# A fitted model's guesses for known or invented materials (not first-principles results)

| Crystal | Space group | Case | Functional | Remark | Result |
|---|---|---|---|---|---|
| Pd3Ge2 | Pnma, No. 62 | - | ML-r2SCAN meta-GGA | without LO-TO splitting | maximum zone-center phonon frequency (no LO-TO splitting) 241 1/cm |
| Cs2KSbBr6(2 1 1) surface | Fm-3m, No. 225 | - | ML-r2SCAN+rVV10 | - | surface energy σ 0.21 J/m2 |
| Pb8Zr5Ti3O24 | Pm, No. 6 | neutral oxygen vacancy (VO), O-rich chemical potentials | ML-r2SCAN meta-GGA | - | formation energy 4.93 eV |
| SrB2O2(OH)4 | C2/c, No. 15 | - | ML-r2SCAN meta-GGA | - | εs 7.3 |
| NaCuAsO4 | P2_1/c, No. 14 | at a temperature of 300 K | ML-r2SCAN meta-GGA | - | lattice thermal conductivity κl in the absence of isotopic disorder 2.32 W m⁻¹ K⁻¹ |
| Fm-3m VH2(111) on I41/amd Mg2NF(001) | - | - | ML-r2SCAN+rVV10 with HSE06 band edges | this method failed a lab check | n-type Schottky barrier height 1.73 eV |
| CdSnP2 (100) grown on InN (10-10) | - | - | ML-r2SCAN+rVV10 with HSE06 band edges | - | VBM of CdSnP2 relative to InN 0.89 eV |
| KAlF4 (102) contacted by HfTe2 (0001), lattice match 3 | - | - | ML-r2SCAN+rVV10 with HSE06 band edges | this method failed a lab check | n-type Schottky barrier height 4.00 eV |
| Pb (001) on top of Hf-terminated orthorhombic perovskite-type SrHfO3 (010) | - | - | ML-r2SCAN+rVV10 | this method failed a lab check | interface separation energy 0.55 J/m2 |
| TiAl12 | I4/m, No. 87 | - | ML-r2SCAN meta-GGA | - | modulus of elasticity in shear 39.9 GPa |
| Hf2SnN4(2 0 -1) surface | C2/m, No. 12 | - | ML-r2SCAN+rVV10 | - | surface energy σ 1.49 J/m2 |
| bilayer In2Se5 | - | - | ML-r2SCAN+rVV10 | this method failed a lab check | separation energy per unit area 0.317 J/m2 |
| (Ga,Sc)Ox-inserted amorphous SiO2/HfO2 (inserted cations: 50% Ga, 50% Sc) | - | - | ML-r2SCAN meta-GGA | a learned potential made the glass; this method failed a lab check; the HfO2 is largely crystalline | ΔVth -0.034 V |
| C16H24CoN6O12 | P-1, No. 2 | - | ML-r2SCAN+rVV10 | - | hole effective mass mh* 22.9 m0 |
| Rh(111) on OsB2(110) (ruthenium diboride structure) | - | - | ML-r2SCAN+rVV10 | this method failed a lab check | interface separation energy 4.60 J/m2 |
| V (110) on top of GeO2 (101) (rutile type) | - | - | ML-r2SCAN+rVV10 with HSE06 band edges | - | n-type Schottky barrier height 0.37 eV |
| glassy SrOxNy (N/(N+O) = 0.31) | - | - | ML-r2SCAN with HSE06's shift | a learned potential made the glass; this method failed a lab check | estimated band gap energy by the Tauc method 2.29 eV |
| Sc4Al3 | P6/mmm, No. 191 | - | ML-r2SCAN meta-GGA | - | plasma energy ħω_p 3.66 eV |
| HfNbN2(1 0 0) surface | P4/mmm, No. 123 | - | ML-r2SCAN+rVV10 | - | surface energy σ 2.35 J/m2 |
| AsMg3Cu | P2_1/m, No. 11 | - | ML-r2SCAN meta-GGA | - | estimated electronic band gap 0.00 eV |
| K5Fe8S10 | I4/m | Pm on K's site | ML-HSE06 hybrid DFT | further charges may be stable; 4f levels left out | (0/-) defect level above the top of the valence band 1.68 eV |
| SrAgZn2 | R3m, No. 160 | - | ML-DFT (PBEsol) | - | formation energy per atom -0.20 eV atom⁻¹ |
| Sn solute in Ti at 650 K | - | - | ML-r2SCAN meta-GGA | - | GB segregation free energy -0.23 eV |
| interface between ScPd3 and AlSb (001) | - | - | ML-r2SCAN with HSE06 band edges | this method failed a lab check | n-type Schottky barrier height 0.92 eV |